Machine-learning estimates, not calculations

Q: What does ML-predicted r2SCAN+rVV10 give for Pnma FeB(210) on P63/mmc Hf2S(0001)?
A: The work of separation is 4.18 J/m².

Task: estimate the ML-predicted r2SCAN+rVV10 result for the Ti2AlC (0001)/InSb (110) interface (remark: this method failed a lab check: work of separation).
Answer: work of separation 2.49 J/m²

Task: estimate the ML-predicted r2SCAN+rVV10 result for I41md NbAs(001) on P63mc CdS(10-10) (remark: this method failed a lab check: work of separation).
Answer: work of separation 2.17 J/m²

Task: estimate the ML-predicted r2SCAN+rVV10 result for Fm-3m Rh(111) on P63/m Ca5P3O12F(0001) (remark: this method failed a lab check: work of separation).
Answer: work of separation 0.63 J/m²

Q: What does ML-predicted r2SCAN+rVV10 give for P-3m1 PtTe2(0001) on Pm-3m FeNi3(100)?
A: The work of separation is 2.11 J/m².

Task: estimate the ML-predicted r2SCAN+rVV10 result for the Ir (110)/LaNi2 (110) interface.
Answer: work of separation 4.54 J/m²

Q: What does ML-predicted r2SCAN+rVV10 give for the PtTe (0001)/Bi2Te3 (0001) interface (remark: this method failed a lab check: work of separation)?
A: The work of separation is 0.33 J/m².

Task: estimate the ML-predicted r2SCAN+rVV10 result for the fcc Co (111)/SrCN2 (11-20) interface (remark: this method failed a lab check: work of separation).
Answer: work of separation 0.64 J/m²